Compound & Symmetry & Method & CBM effective mass [m₀] \\
\hline
monoclinic Li$_{2}$PbSnCl$_{6}$ & P2/c & ML-r²SCAN+rVV10 & 0.93 \\
monoclinic C$_{12}$H$_{13}$Br$_{2}$OP & Cc & ML-r²SCAN+rVV10 & 5.3 \\
Cs2AgBiAt6 & Fm-3m & ML-r²SCAN+rVV10 & 0.193 \\
Sr2AlGeAs & P21/m & ML-r²SCAN+rVV10 & 0.44 \\
monoclinic NaCa$_{2}$ScSb$_{2}$N$_{6}$ & C2/m & ML-r²SCAN+rVV10 & 0.50 \\
cubic SnW$_{4}$Se$_{8}$ & F$\bar{4}$3m & ML-r2SCAN & 1.16 \\
monoclinic Cs$_{6}$HBr$_{2}$Cl$_{3}$ & C2/m & ML-r²SCAN+rVV10 & 0.73 \\
rhombohedral NaBa$_{3}$NbS$_{6}$ & R$\bar{3}$c & ML-r²SCAN+rVV10 & 1.06 \\
orthorhombic KMgPO$_{4}$ (potassium magnesium phosphate) & Pna2$_{1}$ & ML-r2SCAN & 0.52 \\
triclinic B$_{20}$H$_{24}$As$_{2}$Cl$_{2}$Nb$_{4}$S$_{4}$ & P$\bar{1}$ & ML-r²SCAN+rVV10 & 3.9 \\
triclinic C$_{13}$H$_{11}$ClF$_{3}$NO$_{2}$ & P$\bar{1}$ & ML-r²SCAN+rVV10 & 7.7 \\
trigonal NiNb$_{3}$F$_{18}$ & P321 & ML-r²SCAN+rVV10 & 20.1 \\
Ca2LaHf8AgO20 & P-1 & ML-HSE06 with spin-orbit coupling where it matters, over all directions & 1.13 \\
rhombohedral Na$_{3}$Sb$_{2}$O$_{6}$ & R$\bar{3}$ & ML-r2SCAN & 0.77 \\
monoclinic CuAs$_{2}$O$_{6}$ & C2/c & ML-r2SCAN & 6.2 \\
orthorhombic LiGaSiO$_{4}$ & Pna2$_{1}$ & ML-r2SCAN & 0.50 \\
monoclinic Na$_{2}$MnTeO$_{6}$ & P2/m & ML-r²SCAN+rVV10 & 3.2 \\
BaSrFeF7 & P21 & ML-r²SCAN+U & 48 \\
monoclinic C$_{10}$H$_{13}$ClO$_{2}$ & P2$_{1}$ & ML-r²SCAN+rVV10 & 6.7 \\
orthorhombic ordered Ba$_{0.75}$Sr$_{0.25}$Cd$_{3}$O$_{4}$ & Fdd2 & ML-r2SCAN & 0.247 \\
rhombohedral YScCo3Au3O16 & R3, #146 & ML-r2SCAN & 5.3 \\
monoclinic Pb$_{2}$CrMoO$_{6}$ & P2$_{1}$/c & ML-r²SCAN+U & 1.12 \\
trigonal Fe$_{3}$Ac$_{2}$IrO$_{9}$ & P$\bar{3}$m1 & ML-r2SCAN & 5.0 \\
triclinic C$_{14}$H$_{14}$CdCl$_{2}$N$_{2}$O & P$\bar{1}$ & ML-r²SCAN+rVV10 & 6.7 \\